Approximate values: calculated results with some random noise added.

The approximate HSE number for the migration barrier (within the (0 0 1) plane) of diffusion of oxygen-site carbon via oxygen vacancies in rhombohedral lithium tantalate (neutral) (remark: The lowest form's or the saddle's largest moves, in the smaller cell and then in HSE06, add up to over 0.8 Å, so HSE06's value is less sure) is about 2.06 eV.
The entry for interstitial fluorine diffusion in zinc-blende boron arsenide (-1 charge state) records the approximate r²SCAN migration barrier (in all three dimensions) as about 0.46 eV.
In the approximate r²SCAN description of La migration by the interstitial mechanism in Y3Al5O12 (Ia-3d, garnet, charge +3) (remark: r2SCAN's barrier changed by -0.34 eV from the smaller supercell to the larger, so it may not be converged in the cell's size; In r2SCAN a form with the displaced host atom further from the guest, or the host further rearranged, lies up to 0.4 eV below the lowest compact form), the migration barrier (in all three dimensions) is about 1.9 eV.
Checked the approximate r²SCAN migration barrier (in all three dimensions) for diffusion of copper-site zinc via copper vacancies in Cu (copper) and got about 0.25 eV.
System: P migration by the interstitial mechanism in AlN (P63mc, wurtzite, charge -1); functional: approximate HSE; migration barrier (in all three dimensions): 1.14 eV.
The approximate r²SCAN functional places the migration barrier (in all three dimensions) for Ca migration by the interstitial mechanism in Y3Al5O12 (Ia-3d, garnet, charge +2) at about 1.35 eV.
System: interstitial zinc diffusion in ordered ferroelectric HZO (+2 charge state); functional: approximate r²SCAN; migration barrier (along [1 0 0]): 1.91 eV.
For a system consisting of interstitial tin diffusion in polar orthorhombic hafnium oxide (+4 charge state) (remark: r2SCAN's barrier changed by +0.41 eV from the smaller supercell to the larger, so it may not be converged in the cell's size), the approximate r²SCAN migration barrier (along [0 0 1]) is about 2.77 eV.
The migration barrier (within the (0 0 1) plane) for Mo migration by the interstitial mechanism in WS2 (P63/mmc, bulk 2H, charge 0) (remark: r2SCAN's barrier changed by -0.24 eV from the smaller supercell to the larger, so it may not be converged in the cell's size; In r2SCAN, at the lowest form or the saddle, the supercell's whole layers have slid past each other by 0.3 Å, which one atom in a real crystal can't cause, so the real barrier may differ), according to approximate r²SCAN, is about 0.75 eV.
Next is interstitial arsenic diffusion in bulk 2H-molybdenum disulfide (neutral, unpaired electrons: 1) (remark: r2SCAN's barrier changed by -0.16 eV from the smaller supercell to the larger, so it may not be converged in the cell's size; By r2SCAN's final energies the form with 3 unpaired electrons is 0.04 eV lower, but its own barrier failed a test), where approximate HSE puts the migration barrier (within the (0 0 1) plane) at about 0.37 eV.
For interstitial silver diffusion in zinc-blende boron arsenide (+1 charge state), the migration barrier (in all three dimensions) expected from approximate r²SCAN is about 0.65 eV.
For the migration barrier (in all three dimensions) of interstitial indium diffusion in ordered zinc-blende SiGe (+1 charge state) (remark: In r2SCAN the search met a form with two or more host atoms on other elements' sites, 1.3 eV under the path's top), approximate r²SCAN yields 1.4 eV.
The value we adopt for the approximate r²SCAN migration barrier (in all three dimensions) of Ag migration by the vacancy mechanism in TiN (Fm-3m, rock-salt, on Ti's site, paired with a vacancy of Ti) is about 3.43 eV.
